These calculated values have been blurred a little, so none is exact.

[approximate HSE06] The energy change on moving the impurity from the main interface site to a substitutional site in the second atomic layer of Ge for substitutional P on the Ge site at the GaAs/Ge(110) interface (1.46×10¹⁴/cm²) is 0.16 eV.
Using approximate r2SCAN, we find that the relative energy when substituting for Al in the first Al0.5Ga0.5As atomic layer (main interface site = 0) for indium sitting on aluminum or gallium sites where the Al0.5Ga0.5As layer meets the underlying GaAs(001) (1.56×10¹⁴/cm²) is -0.02 eV.
As for iron sitting on aluminum or gallium sites where the Al0.25Ga0.75N layer meets the underlying GaN(0001) (2.85×10¹⁴/cm²), the relative energy when substituting for Ga in the first GaN atomic layer (main interface site = 0) with approximate r2SCAN comes out at about -0.02 eV.
As for Cd in place of Ga or In at the interface of In0.25Ga0.75As on GaAs(001) (1.56×10¹⁴ per cm²), the ΔE (substituting for Ga in bulk GaAs, relative to the main interface site) with approximate r2SCAN comes out at about 0.23 eV.
The approximate r2SCAN value of the energy change on moving the impurity from the main interface site to a substitutional site in the second atomic layer of Si for substitutional Se on Ge or Si sites at the Ge/Si(110) interface (1.59×10¹⁴/cm²) is 0.13 eV.
The value we adopt for the approximate r2SCAN energy relative to the main interface site (Ga site, third atomic layer of GaAs) of Mg in place of Al or Ga at the interface of Al0.25Ga0.75As on GaAs(001) (1.56×10¹⁴ per cm²) is 0.02 eV.
The value we adopt for the approximate r2SCAN ΔE (substituting for Al in bulk In0.5Al0.5As, relative to the main interface site) of silicon sitting on aluminum or indium sites where the In0.5Al0.5As layer meets the underlying InP(001) (1.43×10¹⁴/cm²) is 0.34 eV.
With approximate r2SCAN, the relative energy of an interstitial in the bulk of Si0.75Ge0.25 (main interface site as zero) for Li as an interstitial at the interface of Si0.75Ge0.25 on Si(110) (1.19×10¹⁴ per cm²) (remark: the alloy is an ordered stand-in) is -0.04 eV.
Based on approximate HSE06, the ΔE (substituting for In in bulk InP, relative to the main interface site) for beryllium sitting on aluminum or indium sites where the In0.5Al0.5As layer meets the underlying InP(001) (1.43×10¹⁴/cm²) is estimated at about 0.24 eV.
